Machine-learning estimates for real and hypothetical materials:

When Mg3Zn6CoBi2Rh3O18 (space group P-1) is calculated with ML-r²SCAN+U (remark: without LO-TO splitting), the highest phonon wavenumber at q = 0 (without LO–TO splitting) is 651 1/cm.

When orthorhombic SnCu2BaS4 (space group I222) is calculated with ML-r²SCANh (remark: without LO-TO splitting), the highest phonon wavenumber at q = 0 (without LO–TO splitting) is 360 1/cm.

When rhombohedral SbAlO3 (space group R-3) is calculated with ML-DFT (r2SCAN) (remark: without LO-TO splitting), the highest phonon wavenumber at q = 0 (without LO–TO splitting) is 794 1/cm.

When YTi3 (space group P63/mmc) is calculated with ML-DFT (r2SCAN) (remark: without LO-TO splitting), the highest phonon wavenumber at q = 0 (without LO–TO splitting) is 226 1/cm.

When monoclinic AlK3Te3 (space group C2/m) is calculated with ML-r²SCAN+U (remark: without LO-TO splitting), the highest phonon wavenumber at q = 0 (without LO–TO splitting) is 341 1/cm.

When HfScGaBi4O11 (space group Cc) is calculated with ML-DFT (r2SCAN) (remark: without LO-TO splitting), the highest phonon wavenumber at q = 0 (without LO–TO splitting) is 725 1/cm.

When rhombohedral ZrAg2SeO6 (space group R-3) is calculated with ML-DFT (r2SCAN) (remark: without LO-TO splitting), the highest phonon wavenumber at q = 0 (without LO–TO splitting) is 771 1/cm.

We ran ML-HSE06+D3 on rhombohedral TeAs2 (space group R-3m) (remark: without LO-TO splitting) and found that its highest phonon wavenumber at q = 0 (without LO–TO splitting) is 254 1/cm.